Estimates for ideal, clean interfaces

According to ML-r²SCAN+rVV10, the orthorhombic Ni$_2$Ge(100)/tetragonal TaO$_2$(110) interface has an interface separation energy of 1.6 J m⁻².
At the ML-r²SCAN+rVV10 level, the cubic MgAu(111)/fcc Pd(100) interface shows an interface separation energy of 3.1 J m⁻².
At the ML-r²SCAN+rVV10 level, the hexagonal Ti(10$\bar{1}$0)/monoclinic Pt$_5$Se$_4$(001) interface shows an interface separation energy of 3.6 J m⁻².
According to ML-r²SCAN+rVV10, the monoclinic TiO(001)/hexagonal Zr(0001) interface has an interface separation energy of 2.8 J m⁻².
At the ML-r²SCAN+rVV10 level, the 1T-PtTe$_2$(0001)/hexagonal NbB$_2$(0001) interface shows an interface separation energy of 2.3 J m⁻².
At the ML-r²SCAN+rVV10 level, the L21 Co$_2$FeAl(111)/cubic HfW$_2$(111) interface shows an interface separation energy of 4.8 J m⁻².
At the ML-r²SCAN+rVV10 level, the X$_1$-La$_2$SiO$_5$(100)/orthorhombic Sr$_2$SnS$_4$(010) interface shows an interface separation energy of 0.9 J m⁻².
At the ML-r²SCAN+rVV10 level, the hexagonal Cr$_2$AlC(0001)/cubic CoSi(110) interface shows an interface separation energy of 4.3 J m⁻².
According to ML-r²SCAN+rVV10, the C15 YNi$_2$(111)/hexagonal Nb$_5$N$_6$(0001) interface has an interface separation energy of 4.5 J m⁻².
At the ML-r²SCAN+rVV10 level, the cubic PbS(110)/hexagonal InGaO$_3$(0001) interface shows an interface separation energy of 0.6 J m⁻².
At the ML-r²SCAN+rVV10 level, P-6m2 MoP(10-10) on Pm-3m HfRu(100) shows an interface separation energy of 5.1 J m⁻².
According to ML-r²SCAN+rVV10, P4/mbm Nb3B2(100) on F-43m GaSb(110) (remark: this method failed a lab check: work of separation) has an interface separation energy of 2.6 J m⁻².